None of the values below was calculated or measured; each is a machine-learned estimate of what the named method would yield. Some random noise has been added.

Our surrogate HSE06 estimate of the neutral-interstitial binding energy for interstitial chromium attached to a vacancy decorated with four Sb on adjacent substitutional sites in diamond-cubic Ge (#227) is 1.27 eV.
The surrogate HSE06 E_bind (neutral pair from neutral constituents, energy released on pairing) for the (Ga_Si + B_i) complex in silicon-I is 1.6 eV.
Evaluating the E$_{bind}$ (neutral pair from neutral constituents, positive means attraction) for Li on Ge's site next to interstitial Pt in diamond-cubic Ge (Fd-3m) with surrogate HSE06 gives 3.3 eV.
The surrogate HSE06 result for the stepwise interstitial binding energy of a vacancy decorated with four Te on adjacent substitutional sites in diamond-cubic Ge (Fd-3m, no. 227) with a single hafnium interstitial attached (remark: all defects neutral) is about 1.3 eV.
The surrogate HSE06 value of the incremental binding energy (separate cluster and interstitial minus the combined complex, all neutral) for a vacancy decorated with one Al on adjacent substitutional sites in diamond-cubic Ge (Fd-3m, No. 227) after capturing one fluorine atom in an interstitial position is about 1.9 eV.
Evaluating the total binding energy (neutral cluster relative to all its separate neutral parts, positive if bound) for the vacancy-centred AsSiV cluster in Ge with surrogate HSE06 gives 1.4 eV.
